Q: What does an ML model of the study of adsorption in HSE06+D4 (starting from r²SCAN's structures) give for the (0001) surface of Lu2FeAl3 (R-3m)?
A: The energy of adsorption of hydrogen from D4-corrected HSE06 is -0.76 eV.

Q: What does ML-RPBE give for the (1 0 1) surface of ZrMoGe (Pnma, no. 62)?
A: The DFT-RPBE adsorption energy E_ads of N is -1.82 eV.

Task: estimate the ML model of the study of adsorption in HSE06 (starting from r²SCAN's structures) result for the (0 0 1) surface of La₂Zn₂BN₃ (Pmma, no. 51).
Answer: H adsorption energy (HSE06) -0.50 eV

Task: estimate the ML-RPBE result for the (100) surface of CuBiZn (C2/m).
Answer: E_ads of CO (RPBE) -0.10 eV

Q: What does an ML model of the study of adsorption in HSE06 (starting from r²SCAN's structures) give for the (1 0 0) surface of TaNb₇C₆N₂ (Pm3̄m, no. 221)?
A: The H adsorption energy (HSE06) is -0.05 eV.

Q: What does an ML model of the study of adsorption in HSE06+D4 (starting from r²SCAN+rVV10's structures) give for the (1 0 0) surface of K₂HgSnS₄ (I4̄2m, no. 121)?
A: The ΔE_ads(CO) at the HSE06-D4 level is -0.32 eV.

Task: estimate the ML model of the study of adsorption in HSE06 (starting from r²SCAN+rVV10's structures) result for the (2 0 1) surface of Nb₂RuB₂ (P4/mbm, no. 127).
Answer: O adsorption energy (HSE06) -1.73 eV

Q: What does ML-r2SCAN give for the (0 1 0) surface of Sc₄P₃Sn (Pmm2, no. 25)?
A: The r2SCAN-calculated chlorine adsorption energy ΔE_Cl is -2.03 eV.